monoclinic FeSr2Mn2As4O14 (C2) by ML-r2SCAN+U (remark: without LO-TO splitting) → highest-frequency Γ mode without LO–TO splitting 858 cm-1
body-centered cubic Nb, dilute limit of Ta doping by ML-DFT-r2SCAN → heat of solution ΔH_sol from the pure element -0.01 eV
Rb2TaNbS6 (C2), Rb vacancy by ML-DFT-HSE06 (remark: further charges may be stable) → E(0/−1) - E_VBM 0.20 eV
WB(001)/GaTe(20-1) Schottky contact by ML-r2SCAN+rVV10 with HSE06 band edges (remark: this method failed a lab check) → n-SBH 0.69 eV
Sc3Mn3Cu2Si (P-62m) by ML-DFT-r2SCAN → bare plasma frequency ωpl 2.26 eV
orthorhombic Pt6GaSi (Immm) by ML-DFT-r2SCAN → incompressibility 237 GPa
monoclinic PbMg7Zn56O64 (Cm) by ML-DFT-r2SCAN → predicted band gap 0.89 eV
hexagonal SmMgGa (P-62m) by ML-DFT-r2SCAN (remark: 4f levels left out) → predicted band gap 0.00 eV
triclinic Zn2Ag2Te2Se3 (P-1) by ML-DFT-r2SCAN → effective mass of electrons 0.34 m0
monoclinic EuGa3O6 (Cm) by ML-DFT-r2SCAN → E_f -2.35 eV atom⁻¹
monoclinic AlSiO3(OH) (P2_1/c) by ML-DFT-r2SCAN (remark: without LO-TO splitting) → highest-frequency Γ mode without LO–TO splitting 2952 cm-1
amorphous Fe48Si46Na6 oxide by ML-r2SCAN with HSE06's shift (remark: a learned potential made the glass; this method failed a lab check) → predicted Tauc-plot optical bandgap 4.45 eV
wurtzite-derived Mg2PN3(100) slab by an ML model of the study of adsorption in HSE06 (starting from r2SCAN's structures) → energy of chlorine adsorption with the Heyd–Scuseria–Ernzerhof (HSE06) functional -0.48 eV
SrNb4O6(001) grown on Y2BiO2(001) by ML-r2SCAN+rVV10 (remark: this method failed a lab check) → interface separation energy 1.87 J m⁻²
YZn(110) grown on W5Si3(110) by ML-r2SCAN+rVV10 (remark: this method failed a lab check) → interface separation energy 3.34 J m⁻²
triclinic C7H10FO7AsS (P-1) by ML-r2SCAN+rVV10 → predicted band gap 4.03 eV
AlAsP (37.5% P)/InGaP (50% In) interface (substrate: GaAs(001)) by ML-HSE06 with spin–orbit coupling (remark: this method failed a lab check) → VBM of AlAs0.625P0.375 relative to In0.5Ga0.5P -0.20 eV
tetragonal YScSn (I4/mmm) by ML-DFT-PBEsol → room-temperature resistivity 62 uOhm cm
orthorhombic NaYSnO4 (Pnma) by ML-HSE06, on the structure from r2SCAN → high-frequency dielectric constant (HSE06) 3.29
hexagonal Hf (P6_3/mmc), dilute limit of Al doping by ML-DFT-r2SCAN → heat of solution ΔH_sol from the pure element -0.63 eV
Zr3Ni gate on HfSiO4 by ML-DFT-r2SCAN (remark: a learned potential made the glass) → work of adhesion Wad for rigid separation 2.72 J m⁻²
Zn3Ga6Ge3As4P8 (R3) by ML-DFT-r2SCAN → high-frequency dielectric constant ε∞ 10.8
Sr4Sc2Be3Pd3 (P3m1) by ML-r2SCAN+rVV10 → predicted band gap 0.00 eV
In0.875Ga0.125As/In0.25Al0.75As0.875Sb0.125 on InP(001) by ML-HSE06 with spin–orbit coupling (remark: this method failed a lab check) → VBM of In0.875Ga0.125As relative to In0.25Al0.75As0.875Sb0.125 0.29 eV